Machine-learning estimates, not calculations

Calculations on a pair made of silicon incorporated on the oxygen sublattice and manganese in an interstitial position in monoclinic zirconium(IV) oxide with estimated HSE06 hybrid DFT yield a pairing energy (positive if bound) for Si_O′′ + Mn_i^• -> (Si_O-Mn_i)′ of 1.67 eV.

Calculations on a pair made of lutetium on a lattice site and manganese on a lattice site in diamond cubic elemental silicon in Fd-3m, no. 227 with estimated HSE06 hybrid DFT yield a pairing energy (positive if bound) for neutral pair from neutral constituents of 1.11 eV.

With ML-predicted HSE06 hybrid DFT, we obtain for a pair made of magnesium incorporated on the silicon sublattice and a native oxygen interstitial in α-quartz silicon(IV) oxide in P3_221, no. 154 a pairing energy (positive if bound) for Fermi energy at mid-gap of 1.11 eV.

Calculations on As on Ti's site next to As on Ti's site in tetragonal SrTiO3 in I4/mcm with ML-HSE06 hybrid DFT yield a pairing energy (positive if bound) for Fermi energy at mid-gap of 0.05 eV.

With ML-HSE06 hybrid DFT, we obtain for a pair made of sodium incorporated on the hafnium sublattice and a hafnium vacancy in monoclinic hafnium(IV) oxide a pairing energy (positive if bound) for Na_Hf′′′ + V_Hf′′ -> (Na_Hf-V_Hf)′′′′′ of 0.06 eV.

Calculations on a pair made of beryllium incorporated on the gallium sublattice and manganese incorporated on the gallium sublattice in beta-gallium sesquioxide in C2/m, no. 12 with ML-predicted HSE06 hybrid DFT yield a pairing energy (positive if bound) for neutral pair from neutral constituents of 1.07 eV.

Calculations on a pair made of carbon incorporated on the sulfur sublattice and lithium in an interstitial position in 2H-tungsten(IV) sulfide with ML-HSE06 hybrid DFT yield a pairing energy (positive if bound) for C_S′ + Li_i^• -> (C_S-Li_i)^× of 0.89 eV.

Calculations on a pair made of cadmium incorporated on the gallium sublattice and strontium incorporated on the gallium sublattice in zinc-blende gallium monophosphide in F-43m, no. 216 with ML-estimated HSE06 hybrid DFT yield a pairing energy (positive if bound) for Cd_Ga′ + Sr_Ga^• -> (Cd_Ga-Sr_Ga)^× of 0.45 eV.

With surrogate HSE06 hybrid DFT, we obtain for a pair made of scandium incorporated on the hafnium sublattice and yttrium incorporated on the hafnium sublattice in ordered Hf0.5Zr0.5O2 in Pc, no. 7 (ordered arrangement of the alloy atoms) a pairing energy (positive if bound) for neutral pair from neutral constituents of 0.9 eV.

Calculations on a pair made of carbon incorporated on the oxygen sublattice and tungsten incorporated on the germanium sublattice in α-quartz germanium(IV) oxide in P3_121, no. 152 with ML-HSE06 hybrid DFT yield a pairing energy (positive if bound) for C_O^•• + W_Ge^•• -> (C_O-W_Ge)^•••• of -1.71 eV.

Calculations on a pair made of vanadium on a lattice site and copper in an interstitial position in diamond (carbon) with surrogate HSE06 hybrid DFT yield a pairing energy (positive if bound) for vanadium_C^× + Cu_i^• -> (vanadium_C-Cu_i)^• of 1.23 eV.

Calculations on a pair made of beryllium incorporated on the zinc sublattice and chlorine incorporated on the oxygen sublattice in wurtzite zinc monoxide with ML-HSE06 hybrid DFT yield a pairing energy (positive if bound) for neutral pair from neutral constituents of 0.41 eV.